amorphous Ta69As31 oxide
functional: ML-r²SCAN
remark: a learned potential made the glass
formation energy: -2.6 eV/atom

Si0.74Sr0.18Y0.08Ox glass
functional: ML-r²SCAN
remark: a learned potential made the glass
formation energy: -3.1 eV/atom

Te0.78Ge0.22 glass
functional: ML-r²SCAN+D3
remark: a learned potential made the glass
formation energy: 0.1 eV/atom

S0.54Sb0.35Si0.11 glass
functional: ML-r²SCAN+D3
remark: a learned potential made the glass
formation energy: -0.3 eV/atom

amorphous Sb66Ti34 oxide
functional: ML-r²SCAN
remark: a learned potential made the glass
formation energy: -2.1 eV/atom

amorphous Si84Sr11Sc5 oxynitride with 9% N
functional: ML-r²SCAN
remark: a learned potential made the glass
formation energy: -2.8 eV/atom

Se0.5Ge0.26Sc0.14Ga0.1 glass
functional: ML-r²SCAN+D3
remark: a learned potential made the glass
formation energy: -0.5 eV/atom

Se0.41S0.29Si0.23Ge0.07 glass
functional: ML-r²SCAN+D3
remark: a learned potential made the glass
formation energy: -0.4 eV/atom